Properties predicted by machine learning for known or invented materials

When AlAs0.875P0.125/In0.25Ga0.75As0.3125P0.6875 on GaAs(001) is calculated with ML-HSE06+SOC (remark: this method failed a lab check), the barrier height for electrons going from AlAs0.875P0.125 to In0.25Ga0.75As0.3125P0.6875 is 0.1 eV.
When BaSnO3 (110) on BeTe (110) is calculated with ML-r²SCAN+rVV10 with HSE06 band edges, the barrier height for holes going from BaSnO3 to BeTe is -2.9 eV.
We ran ML-HSE06 on Cr2Ca2O7 in #2 and found that its electronic part of the relative permittivity (ε_el) is 3.9.
When Zn and V on each other's sites in VZn2 in P6/mmm (charge: 0) is calculated with ML-r2SCAN, the close anti-site pair energy is 1.7 eV.
We ran ML-r2SCAN on Ba6Cd3Sn3B4N14 in Pnma and found that its orientation-averaged linear expansion coefficient α(300 K) is 10 ×10⁻⁶ K⁻¹.
When the aluminium diboride-type ScB2 (10−11)–CuAu (101) interface is calculated with ML-r²SCAN+rVV10 (remark: this method failed a lab check), the interfacial cleavage energy is 2.8 J/m².
When Mg3La on 3C-SiC(110) is calculated with ML-r²SCAN with HSE06 band edges (remark: this method failed a lab check), the n-type Schottky barrier is 0.6 eV.
When Sc7Mg12HfY8 in #123 is calculated with ML-r2SCAN, the shear elastic modulus is 27 GPa.
We ran ML-r²SCAN+rVV10 on non-crystalline B83H17 (density 1.967 g/cm³) (remark: a learned potential made the glass) and found that its E_form is 0.2 eV atom⁻¹.
We ran ML-r²SCAN+rVV10 with HSE06 band edges on the rock salt-type SrO (110)–TiAl (101) interface and found that its n-type Schottky barrier is 0.7 eV.
We ran ML-HSE06 on a KTe3(1 0 -1) slab in #14 (from the bulk band edges) and found that its ionization energy is 4.4 eV.
When Pd6Sc2As3 in #189 is calculated with ML-r2SCAN, the unscreened plasma frequency is 2.7 eV.